Zn4Rh5Ga in P4/mmm by ML-r²SCAN → daylight through a 10 nm film 30.6 %
Pd2Mo2AgZn3 in F222 by ML-r²SCAN → daylight through a 10 nm film 17.2 %
GaPt8 in I4/mmm by ML-r²SCAN → daylight through a 10 nm film 19.5 %
Os7La4Ge6 in Im-3m by ML-r²SCAN → daylight through a 10 nm film 22.3 %
Li(La2)4 in R-3m by ML-r2SCAN+rVV10 → daylight through a 10 nm film 20.3 %
Zr2Co3Si in P63/mmc by ML-r²SCAN → daylight through a 10 nm film 17.5 %
Co2Sn in P-1 by ML-r²SCAN → daylight through a 10 nm film 23.5 %
Ir2Cr2Mn in Immm by ML-r²SCAN → daylight through a 10 nm film 13.6 %